Predictions of a model fitted to DFT for known or invented materials (not calculations)

With ML-r2SCAN, we obtain for tetragonal ordered LiMg1.2Zn0.8GaS4 (I-4) a r2SCAN electronic dielectric constant of 4.4.
With ML-r2SCAN, we obtain for tetragonal CuAu2O4 (I41/a) a r2SCAN electronic dielectric constant of 8.
Calculations on triclinic BaCa6Se(AsSe4)4 (P-1) with ML-HSE06 yield a clamped-ion dielectric permittivity ε(∞) of 6.4.
With ML-r2SCAN, we obtain for triclinic PbGa8Zr7O28 (P1) a r2SCAN electronic dielectric constant of 4.4.